Rough figures, taken from calculations and perturbed at random

{"formula": "wurtzite ZnO", "case": "Na occupying one Zn site next to one Na atom in place of a host Zn atom", "xc": "approximate HSE06", "remark": "a level of Na_Zn may be missing", "fixed-charge binding energy for Na_Zn(-1) + Na_Zn(-1) + h⁺ → Na_Zn–Na_Zn(-1) [eV]": 0.32}
{"formula": "monoclinic HfO2", "case": "nearest-neighbor pair of a hydrogen interstitial and tungsten at a hafnium site", "xc": "approximate HSE06", "ε(0/-1) referenced to the valence band edge [eV]": 4.34}
{"formula": "diamond", "case": "Be on C's site next to S on C's site", "xc": "approximate HSE06", "binding energy in the neutral charge state [eV]": 9.09}
{"formula": "C-type Y2O3", "case": "Ge_Y substitution beside an Al_Y substitution", "xc": "approximate HSE06", "remark": "the host may rearrange around Al_Y–Ge_Y(+3)", "binding energy (attraction positive) for Al_Y(+2) + Ge_Y(+1) → Al_Y–Ge_Y(+3) [eV]": 0.79}
{"formula": "4H-SiC", "sg": "P63mc", "case": "S on the C sublattice with B at a site normally held by C as its nearest neighbour", "xc": "approximate HSE06", "E(0/-1) − E_VBM [eV]": 2.88}
{"formula": "alpha-quartz GeO2", "sg": "P3121", "case": "complex of a Ge vacancy and a missing O atom", "xc": "approximate HSE06", "remark": "v_Ge–v_O can rearrange into a lower defect; v_Ge can rearrange into a lower defect", "binding energy associated with v_Ge(-2) + v_O(0) → v_Ge–v_O(-2) [eV]": 2.87}
{"formula": "β-Ga2O3", "case": "Ca_Ga-V_Ga pair [-4]", "xc": "approximate r2SCAN", "remark": "The guest and the vacancy have formal charges of one sign, so they may repel, and be kept together only by the definition; In r2SCAN a form with the empty site further from the guest, or the host further rearranged, lies up to 0.5 eV below the lowest compact form; The r2SCAN search in 90 sites also met a path whose top is at only about 1.8 eV", "energy barrier for diffusion (excluding formation) (along [0 1 0]) [eV]": 2.48}
{"formula": "wurtzite GaN", "case": "Ca on the Ga sublattice paired with one Si atom in place of a host Ga atom at nearest-neighbour distance", "xc": "approximate HSE06", "binding energy (positive if they attract) (Fermi level at mid-gap) [eV]": 0.5}
{"formula": "hexagonal La2O3", "sg": "P-3m1", "case": "one Si atom in place of a host La atom with the Ge_La substitutional defect as its nearest neighbour", "xc": "approximate HSE06", "remark": "some electrons of Ge_La–Si_La(-4) may be the host's own; Ge_La–Si_La(-4) may not be converged; the host may rearrange around Ge_La–Si_La(-4)", "transition level for -2/-4 relative to the VBM [eV]": 5.24}
{"formula": "AlN", "case": "interstitial P in charge state -1, wurtzite", "xc": "approximate r2SCAN", "hopping barrier for long-range diffusion (in all three dimensions) [eV]": 1.86}
{"formula": "Hf0.5Zr0.5O2 in hafnia's polar orthorhombic form, with Hf and Zr in alternate (001) planes", "case": "first-neighbour pair formed by one Ga atom in place of a host Hf atom and one Ti atom in place of a host Hf atom", "xc": "approximate HSE06", "remark": "the host may rearrange around Ga_Hf–Ti_Hf(+1); the host may rearrange around Ga_Hf(+1)", "binding energy (positive if they attract) (Ga_Hf(+1) + Ti_Hf(0) → Ga_Hf–Ti_Hf(+1)) [eV]": 0.83}
{"formula": "α-quartz SiO2", "sg": "P3221", "case": "Cu at an interstitial site in the first coordination shell of C substituting for O", "xc": "approximate HSE06", "transition level below conduction band (+1/0) [eV]": 4.43}
{"formula": "theta-Al2O3", "case": "H_i defect and a single Ga atom replacing Al on neighbouring sites", "xc": "approximate HSE06", "binding energy evaluated at the valence band's top [eV]": 0.19}
{"formula": "zinc-blende AlAs", "sg": "F-43m", "case": "interstitial H", "xc": "approximate HSE06", "thermodynamic +1/-1 level above the valence band [eV]": 1.44}
{"formula": "zinc-blende ZnSe", "case": "Al occupying one Zn site and one N atom in place of a host Se atom side by side", "xc": "approximate HSE06", "binding energy, neutral complex from neutral partners [eV]": 3.31}
{"formula": "baddeleyite (ZrO2)", "case": "first-neighbour pair formed by a single Hf atom replacing Zr and Ge on the Zr sublattice", "xc": "approximate HSE06", "charge-neutral pair binding energy [eV]": -0.59}
{"formula": "zinc-blende GaAs", "case": "complex of substitutional N on the As sublattice and an extra, interstitial Li atom", "xc": "approximate HSE06", "remark": "the host may rearrange around N_As–Li_i(-1)", "association energy for N_As(0) + Li_i(+1) + 2 e⁻ → N_As–Li_i(-1) [eV]": 0.03}
{"formula": "hafnon, HfSiO4", "case": "H_i-H_i complex", "xc": "approximate HSE06", "position of the +2/0 level above the VBM [eV]": 3.52}
{"formula": "bixbyite Sc2O3", "case": "F_O-H_i complex", "xc": "approximate HSE06", "binding energy (positive if they attract) (F_O(+1) + H_i(+1) → F_O–H_i(+2)) [eV]": -0.06}
{"formula": "InGaZnO4", "sg": "P2/m", "case": "substitutional W on the In sublattice beside Mg substituting for Zn, an ordered alloy", "xc": "approximate HSE06", "+2/+1 charge-state transition energy above the VBM [eV]": 2.81}
{"formula": "zinc-blende InP", "case": "Zn_In-V_P pair", "xc": "approximate HSE06", "binding energy associated with Zn_In(-1) + v_P(+3) → Zn_In–v_P(+2) [eV]": 1.3}
{"formula": "diamond-cubic Ge", "case": "empty Ge lattice site paired with the As-on-Ge substitution at nearest-neighbour distance", "xc": "approximate HSE06", "binding energy, neutral complex from neutral partners [eV]": 1.6}
{"formula": "bcc Nb", "case": "Au(Nb) diffusing via V(Nb)", "xc": "approximate r2SCAN", "migration barrier (in all three dimensions) [eV]": 0.99}
{"formula": "diamond cubic Si", "case": "first-neighbour pair formed by an extra Cr atom between lattice sites and C at a site normally held by Si", "xc": "approximate HSE06", "defect-pair binding energy for C_Si(0) + Cr_i(0) → C_Si–Cr_i(0) [eV]": 0.6}
{"formula": "Y3Al5O12", "sg": "Ia-3d", "case": "Ru_i in charge state +4, garnet, unpaired electrons: 2", "xc": "approximate r2SCAN", "remark": "In r2SCAN a form with the displaced host atom further from the guest, or the host further rearranged, lies up to 0.2 eV below the lowest compact form", "migration barrier (in all three dimensions) [eV]": 1.72}
{"formula": "cubic CdTe", "case": "nearest-neighbor pair of a vacant Cd site and Na substituting for Cd", "xc": "approximate HSE06", "binding energy (Fermi level at the conduction band's bottom) [eV]": -0.96}
{"formula": "WS2", "sg": "P63/mmc", "case": "interstitially diffusing In in charge state +1, bulk 2H", "xc": "approximate r2SCAN", "remark": "r2SCAN's barrier changed by -0.28 eV from the smaller supercell to the larger, so it may not be converged in the cell's size", "hopping barrier for long-range diffusion (within the (0 0 1) plane) [eV]": 1.03}
{"formula": "LaAlO3", "sg": "R-3c", "case": "+3 state of vacancy-assisted Cl on O sites (with V_O), rhombohedral", "xc": "approximate HSE06", "remark": "The guest and the vacancy have formal charges of one sign, so they may repel, and be kept together only by the definition", "migration enthalpy (in all three dimensions) [eV]": 0.65}